To the reader: each result here is what a machine-learned model estimates the named functional would give, not a calculation or measurement. Some random noise has been added.

Note on a defect pair of an yttrium-on-silicon substitution and a hafnium vacancy (Y_Si–V_Hf) in hafnium(IV) silicate (HfSiO4) (I4_1/amd, No. 141): association energy (positive means attraction) for neutral pair from neutral constituents with ML-HSE06 hybrid DFT is about 3.04 eV.
Note that the ML-HSE06 hybrid DFT pairing energy (neutral pair from neutral constituents, > 0 is attractive) for Ba on Al's site next to interstitial N in theta-Al2O3 (C2/m) is 1.6 eV.
System: a single As atom replacing Si in the interfacial region of Ni₃Sb/Si(100) (remark: an idealized interface); functional: ML-r2SCAN meta-GGA; segregation energy (best interface site versus semiconductor bulk, negative values favour pile-up): -0.5 eV.
When a nearest-neighbor Ca_Al–H_N pair in wurtzite AlN (P63mc) is treated with ML-HSE06 hybrid DFT, the binding energy (positive if they attract) (between neutral defects) is 2.7 eV.
Checked the ML-HSE06 hybrid DFT binding energy for neutral pair from neutral constituents (energy released on pairing) for Co on Al's site next to interstitial Ti in α-Al2O3 (R-3c) and got 4.0 eV.
Property: dopant segregation energy; system: one Ga atom in place of a host Si atom in the interfacial region of amorphous Nb₀.₉Ti₀.₁O₂.₄₅/SiGe(100) (remark: an idealized interface; a learned potential made the glass); ML-r2SCAN meta-GGA value: about -0.9 eV.
For the segregation energy per dopant atom for substitutional Ge at the GdSi₂/Si(110) interface (remark: an idealized interface), the ML-r2SCAN meta-GGA value is 0.1 eV.
ML-r2SCAN meta-GGA segregation energy per dopant atom for a single Al atom replacing Si at the interface of Si(100) with an overlayer of amorphous CaO (remark: an idealized interface; a learned potential made the glass): -1.3 eV.
If ML-r2SCAN meta-GGA is used for IrSi(011) coated with Au(001), with N at 0.57 monolayer coverage at the boundary (remark: not checked against measurements), the resulting impurity-modified work of separation is 1.3 J m-2.
In the case of the Na(110)-on-B-terminated TiB₂(0001) interface carrying O at a dose of 1.4e15 cm^-2 (remark: not checked against measurements), the work of separation from ML-r2SCAN meta-GGA is about 3.0 J m-2.
In the case of a vacancy decorated with one N on adjacent substitutional sites in diamond cubic Si (Fd-3m, #227) after capturing interstitial Al (remark: all defects neutral), the incremental interstitial binding energy from ML-HSE06 hybrid DFT is about 5.24 eV.
Evaluating the binding energy E_b (energy released on pairing) for neutral defects for Hf on Cd's site next to Se on Te's site in zinc-blende CdTe (F-43m) with ML-HSE06 hybrid DFT gives 0.6 eV.
Going by ML-HSE06 hybrid DFT, the binding energy (positive if they attract) (between neutral defects) for the Zr_i–v_In complex in CuAu-I ordered In0.5Ga0.5As (P-4m2, an ordered alloy) should be about 4.0 eV.
